ML estimates for materials that may not exist:

monoclinic Ra5V5O14 (space group No. 12) by ML-r2SCAN+U → linear pressure coefficient of Eg -6 meV/GPa
orthorhombic Y2AuO (space group No. 63) by ML-DFT-r2SCAN → formation energy per atom including spin-orbit coupling -2.05 eV atom⁻¹
CaO2 (space group C2/c), (111) surface, from the bulk band edges by ML-DFT-r2SCAN → electron affinity χ 0.91 eV
orthorhombic EuYbBr4 (space group No. 65) by ML-r2SCAN shifted to the HSE06 gap + SOC → birefringence Δn at 589 nm 0.080
rhombohedral KHo2SbO6 (space group No. 146) by ML-r2SCAN shifted to the HSE06 gap → ordinary-ray index of refraction at a wavelength of 589 nm 1.88
YCa3Pd (space group Pm-3m) by ML-DFT-r2SCAN → 12 component of the elastic stiffness tensor in Voigt notation 21 GPa
orthorhombic Sc3FeO6 (space group No. 36) by ML-r2SCAN + SOC → r2SCAN band gap with spin-orbit coupling 2.50 eV
orthorhombic Ba2CaMg2Zn3Ga2 (space group No. 44) by ML-DFT-r2SCAN → Im ε_inter at ħω = 0.5 eV 61
orthorhombic Ti2CuN (space group No. 63) by ML-DFT-r2SCAN → Im ε_inter at ħω = 3 eV 12.3
Cr3Ge on a boron phosphide (001) substrate by ML-r2SCAN with HSE06 band edges (remark: this method failed a lab check) → p-type Schottky barrier 0.87 eV
orthorhombic Al3Zn11 (space group No. 71) by ML-DFT-r2SCAN → LSPR quality factor −ε′/ε″ (λ = 633 nm) 1.34
monoclinic La2MnVS6 (space group No. 14) by ML-r2SCAN+rVV10 → formation energy per atom including spin-orbit coupling -1.82 eV atom⁻¹
rhombohedral Mn3PdO8 (space group No. 166) by ML-r2SCAN+U+rVV10 → c-axis hole mass mh,c 5.6 m_e
orthorhombic Ta4MoCr3 (space group No. 47) by ML-DFT-r2SCAN → vt 2.45 km/s
a-Al-In-O (cation ratio Al:In = 83:17) by ML-r2SCAN with HSE06's shift (remark: a learned potential made the glass; this method failed a lab check) → RI at 633 nm 1.748
orthorhombic MgZrCo (space group No. 63) by ML-DFT-r2SCAN → vt 2.68 km/s
hexagonal La5MgGe3Rh (space group No. 187) by ML-DFT-r2SCAN → LSPR quality factor −ε′/ε″ (λ = 633 nm) 0.00
Pt2AlSn (space group P21/m) by ML-DFT-r2SCAN → formation energy per atom including spin-orbit coupling -0.76 eV atom⁻¹
tetragonal Na2CaNbF8 (space group No. 82) by ML-r2SCAN shifted to the HSE06 gap → ordinary-ray index of refraction at a wavelength of 589 nm 1.50
tetragonal Zr2CBi2 (space group No. 119) by ML-DFT-r2SCAN → real part of the relative permittivity at 633 nm 5.1
cubic CsBaLuIrO6 (space group No. 216) by ML-DFT-r2SCAN → energy gain of the FM state over the most stable alternative spin configuration -72 meV per magnetic atom
tetragonal ScAu (space group No. 129) by ML-DFT-r2SCAN → Im ε_inter at ħω = 1 eV 21.0
triclinic Mn8NbZnFe3Sn3 (space group No. 1) by ML-DFT-r2SCAN → vt 2.42 km/s
Ti2ReBe (space group P4/mmm) by ML-DFT-r2SCAN → Im ε_inter at ħω = 5 eV 11.8